Properties predicted by machine learning (not first-principles results)

With ML-r2SCAN+rVV10, we obtain for a (100)-oriented surface of cubic SrCu₃Tc₄O₁₂ in Im3̄, No. 204 an ionization potential of 4.20 eV. Calculations on the (010) surface of POI2 in Fddd with ML-r2SCAN+rVV10 yield an ionization potential of 6.20 eV. Calculations on the (0001) surface of Ra2Ga2SeO4 in P-3m1 with ML-r2SCAN+rVV10 yield an ionization potential of 3.56 eV. With ML-r2SCAN, we obtain for a (111)-oriented surface of triclinic Sr₄Ca₆(O₂)(PO₄)₆ in P1̄, No. 2 an ionization potential of 5.62 eV. With ML-r2SCAN, we obtain for the (01-2) surface of Ac10Mg3Cu2Ru5O30 in P1 an ionization potential of 4.16 eV. With ML-r2SCAN, we obtain for a (001)-oriented surface of monoclinic NaYGeS₄ in P2₁, No. 4 an ionization potential of 5.14 eV. Calculations on the (11-23) surface of Ga3SiCN3 in P3m1 with ML-r2SCAN yield an ionization potential of 5.28 eV. With ML-r2SCAN, we obtain for a (100)-oriented surface of monoclinic Na₂CrHf₂S₆ in C2/m, No. 12 an ionization potential of 2.90 eV. With ML-r2SCAN+rVV10, we obtain for the (0001) surface of Ca2AcBr2F5 in P63/mmc an ionization potential of 7.66 eV. Calculations on the (0001) surface of K2PtF6 in P-3m1 with ML-r2SCAN yield an ionization potential of 6.54 eV. With ML-r2SCAN+U, we obtain for a (100)-oriented surface of monoclinic Zn₂MnZr₂O₈ in C2/c, No. 15 an ionization potential of 6.34 eV. With ML-r2SCAN, we obtain for a (100)-oriented surface of perovskite LaLuO₃ an ionization potential of 5.48 eV. With ML-r2SCAN, we obtain for the (001) surface of Mg2GeO4 in C2/m an ionization potential of 6.78 eV. With ML-r2SCAN, we obtain for a (011̄2)-oriented surface of trigonal CeSiS₄ in P3₁21, No. 152 an ionization potential of 6.32 eV. Calculations on a (010)-oriented surface of orthorhombic Sr₃GeSeS₃ in Pmn2₁, No. 31 with ML-r2SCAN yield an ionization potential of 4.14 eV. With ML-r2SCAN, we obtain for a (0001)-oriented surface of hexagonal B₂OS₂ in P6₃/mmc, No. 194 an ionization potential of 6.64 eV. Calculations on a (331)-oriented surface of cubic BaHfF₆ in Fm3̄m, No. 225 with ML-r2SCAN yield an ionization potential of 9.00 eV. Calculations on a (103)-oriented surface of tetragonal In₃AsS₆ in P4₁2₁2, No. 92 with ML-r2SCAN+rVV10 yield an ionization potential of 5.87 eV. With ML-r2SCAN, we obtain for a (1̄12)-oriented surface of triclinic CaYAlZrO₆ in P1̄, No. 2 an ionization potential of 6.29 eV. Calculations on a (201̄)-oriented surface of monoclinic Mn₂Co(P₂O₇)₂ in C2/c, No. 15 with ML-r2SCAN+U yield an ionization potential of 7.49 eV. With ML-r2SCAN, we obtain for a (010)-oriented surface of monoclinic ZnMgSi₂N₄ in Pc, No. 7 an ionization potential of 5.15 eV. With ML-r2SCAN+rVV10, we obtain for the (10-1) surface of ZnCdHg2PdO6 in Pm an ionization potential of 5.77 eV. Calculations on a (001)-oriented surface of orthorhombic MgGaAlO₄ in Imma, No. 74 with ML-r2SCAN yield an ionization potential of 6.97 eV. Calculations on a (221)-oriented surface of orthorhombic Cs₂RbSiF₇ in Cmmm, No. 65 with ML-r2SCAN+rVV10 yield an ionization potential of 6.59 eV. With ML-r2SCAN, we obtain for a (100)-oriented surface of cubic SrLaCrGeO₆ in F4̄3m, No. 216 an ionization potential of 3.69 eV. With ML-r2SCAN, we obtain for a (111)-oriented surface of bixbyite Dy₂O₃ (remark: 4f levels left out) an ionization potential of 5.66 eV. With ML-r2SCAN+rVV10, we obtain for a (111)-oriented surface of cubic La₃BiO₆ in I2₁3, No. 199 an ionization potential of 4.65 eV. Calculations on the (11-1) surface of (NO2)ClO4 in C2/c with ML-r2SCAN+rVV10 yield an ionization potential of 8.69 eV. Calculations on the (131) surface of RbLa5Te8 in C2/m with ML-r2SCAN yield an ionization potential of 4.96 eV. With ML-r2SCAN+U, we obtain for a (010)-oriented surface of orthorhombic BaY₂TiO₆ in Cmcm, No. 63 an ionization potential of 4.64 eV. Calculations on a (011)-oriented surface of monoclinic PSbO₄ in C2/c, No. 15 with ML-r2SCAN+rVV10 yield an ionization potential of 6.79 eV. Calculations on a (0001)-oriented surface of rhombohedral AgAlS₂ in R3̄m, No. 166 with ML-r2SCAN+rVV10 yield an ionization potential of 4.57 eV.